Estimated by a model fitted to DFT

| formula | symmetry | case | theory | result |
|---|---|---|---|---|
| 3C-silicon carbide | F-43m, cubic | complex formed by a Ti substitutional on C and a Ni substitutional on C | ML-estimated HSE | association energy ((Ni_C-Ti_C)••• from Ni_C•• + Ti_C•, positive = bound) 0.27 eV |
| monoclinic hafnium oxide | - | complex formed by a Li interstitial defect and a F interstitial defect | ML-predicted HSE | association energy (neutral pair from neutral constituents, positive = bound) 4.83 eV |